ML-r2SCAN+rVV10 predicts that Ga(010) on Zr-ended Zr2SnC(0001) (211 MAX structure) (remark: this method failed a lab check) has a work of separation of 3.43 J/m².
ML-r2SCAN+rVV10 predicts that C$_{16}$H$_{16}$N$_{2}$O$_{2}$S (#2) has a mean electron effective mass of 6.7 m_e.
ML-r2SCAN+rVV10 predicts that Sn-terminated SrSnO$_{3}$(010) (orthorhombic perovskite type) covered by W(110) (remark: this method failed a lab check) has a work of separation of 3.09 J/m².
ML-DFT-r2SCAN predicts that a dilute Mg solute in Ni (Fm-3m) has a heat of solution from its element of -0.01 eV.
ML-DFT-r2SCAN gives the PtGa/a-HfO$_{2}$ interface (remark: a learned potential made the glass) a unrelaxed work of separation of 1.21 J/m².
ML-r2SCAN+rVV10 with HSE06 band edges gives HfGeO$_{4}$(112) (scheelite type) covered by K(110) an electron barrier of 2.13 eV.
ML-DFT-HSE06 predicts that Ba2LaAlO5 (Ima2) has a formation energy of -3.09 eV/atom.
ML-r2SCAN with HSE06 band edges predicts that a phosphorus dopant on a tin site in Al$_{4}$SnO$_{7}$ (#31) (remark: further charges may be stable) has a transition level above valence band (+1/0) of 3.03 eV.
ML-r2SCAN+rVV10 predicts that Cd2AsBr (P2/m) has a formation energy of -0.46 eV/atom.
ML-DFT-r2SCAN predicts that Cu$_{3}$CoTe$_{4}$ (#215) has a formation energy of -0.05 eV/atom.
ML-DFT-r2SCAN gives RhPdCr6 (P4/mmm) a formation energy of 0.00 eV/atom.
ML-r2SCAN+rVV10 with HSE06 band edges predicts that cubic BaSe(100) contacted by tetragonal MoSi$_{2}$(101), fit 2 (remark: this method failed a lab check) has an electron barrier of 0.79 eV.
ML-r2SCAN+rVV10 with HSE06 band edges gives orthorhombic BaZnF$_{4}$(110) contacted by cubic LaZn(110), fit 2 (remark: this method failed a lab check) an electron barrier of 1.15 eV.
ML-r2SCAN+U+rVV10 gives the (100) surface plane of CrTa$_{2}$O$_{7}$ (#4) a surface energy of 1.08 J/m2.
ML-r2SCAN+rVV10 with HSE06 band edges predicts that Pnma AlO2H(100) on F-43m AlAs(100) has a valence offset (film less substrate) of -4.06 eV.
ML-DFT-r2SCAN predicts that Ba$_{3}$La$_{2}$O$_{5}$Se (#123) has a shear modulus of 27.0 GPa.
ML-r2SCAN with HSE06 band edges gives LaPd3 on AlSb(001) (remark: this method failed a lab check) an electron barrier of 0.83 eV.
ML-r2SCAN with HSE06's shift gives amorphous TaSe$_{4}$ (remark: a learned potential made the glass; this method failed a lab check) an estimated Tauc gap of 1.58 eV.
ML-DFT-r2SCAN gives TaNbZnN$_{4}$ (#186) a formation energy of -0.82 eV/atom.
ML-RPBE predicts that the (101) surface plane of LaCuSb$_{2}$ (#129) has an adsorption energy of N by RPBE of 0.45 eV.
ML-r2SCAN with HSE06 band edges predicts that Y2C on BeTe(001) (remark: this method failed a lab check) has an electron barrier of 1.00 eV.
ML-r2SCAN on a learned potential's paths gives calcium vacancy diffusion in Ca$_{2}$Ge (#225) (ion charge: 2, path: the easiest) a migration barrier of 0.51 eV.
ML-DFT-r2SCAN predicts that SrAu4AlSn2 (I-4) has an estimated band gap of 0.00 eV.
an ML model of the study of a defect (r2SCAN, against HSE06's band edges) gives a thallium-on-sulfur antisite defect in LiAcLaTlS$_{4}$ (#1) (remark: further charges may be stable) a defect's formation energy in mid-gap, under the growth that favours it of 2.33 eV.